ML estimates for known or invented materials (not calculations)

ML-r2SCAN+rVV10 predicts that bilayer NbTe2Cl2 (remark: this method failed a lab check) has a work of separation W_sep of 0.247 J m-2.

ML-r2SCAN+rVV10 predicts that bilayer HfS2 (remark: this method failed a lab check) has a work of separation W_sep of 0.273 J m-2.

ML-r2SCAN+rVV10 gives bilayer Cu3Se2O6I2 (remark: this method failed a lab check) a work of separation W_sep of 0.258 J m-2.

ML-r2SCAN+rVV10 gives bilayer ScTeBr (remark: this method failed a lab check) a work of separation W_sep of 0.221 J m-2.

ML-r2SCAN+rVV10 gives bilayer IrRhTe4 (remark: this method failed a lab check) a work of separation W_sep of 0.781 J m-2.

ML-r2SCAN+rVV10 gives bilayer GeS (remark: this method failed a lab check) a work of separation W_sep of 0.461 J m-2.

ML-r2SCAN+rVV10 predicts that bilayer Sc2Se3 (remark: this method failed a lab check) has a work of separation W_sep of 0.291 J m-2.

ML-r2SCAN+rVV10 predicts that bilayer Ta2PtSe6 (remark: this method failed a lab check) has a work of separation W_sep of 0.343 J m-2.